Compound & Space group & System & Method & Remark & Result \\
\hline
PtBa4S3 & Pm-3m & Nb_Pt center & ML-DD-RSH-CAM & further charges may be stable & (0/+1) level relative to the valence band maximum 2.13 eV \\
BaCaCl2F2 & P41 & - & ML-r2SCAN+rVV10 & - & bulk modulus B 51.2 GPa \\
glassy Se-Te-As (18 at.% Te and 7 at.% As, balance Se) & - & - & ML-r2SCAN+rVV10 & a learned potential made the glass & Young's modulus E 13.8 GPa \\
N16H14 & P2_1 & - & ML-r2SCAN+rVV10 & - & electron band mass 10.3 m₀ \\
amorphous Si40Te52S8 & - & - & ML-r2SCAN+rVV10 & a learned potential made the glass & gravimetric density 3.97 g/cm3 \\
lutetium monosilicide on top of gallium nitride (0001) & - & - & ML-r2SCAN with HSE06 band edges & this method failed a lab check & electron Schottky barrier 0.62 eV \\
CuBaP4O12 & C2/c & at a temperature of 300 K & ML-r2SCAN meta-GGA & - & lattice thermal conductivity κ_l in the absence of isotopic disorder 1.18 W m-1 K-1 \\
MgFeF5 & P-1 & - & ML-r2SCAN+U & - & electron band mass 43 m₀ \\
In0.3125Ga0.6875P/Hg0.125Zn0.875S0.875Se0.125 on Ge(110) & - & - & ML-HSE06 + spin-orbit coupling & this method failed a lab check & conduction band offset of Hg0.125Zn0.875S0.875Se0.125 with respect to In0.3125Ga0.6875P -0.39 eV \\
PtS2 & R-3m & P on S's site & ML-HSE06 hybrid DFT & further charges may be stable & (-1/0) level relative to the valence band maximum 0.95 eV \\
Sn3Ga9Er2 & P4/nbm & - & ML-r2SCAN meta-GGA & - & intrinsic resistivity at 300 K 33.7 micro-ohm cm \\
Ti (titanium) & P6_3/mmc & single lanthanum impurity atom & ML-r2SCAN meta-GGA & - & E_sol relative to the pure solute element 1.86 eV \\